* orthorhombic perovskite-structured YAlO3 (010)–Ru (0001) interface: ML-r²SCAN+rVV10 with HSE06 band edges Schottky barrier to the conduction band 4.05 eV
* Be(0001) on YF3(001) (β-YF3 structure): ML-r²SCAN+rVV10 with HSE06 band edges Schottky barrier to the conduction band 4.17 eV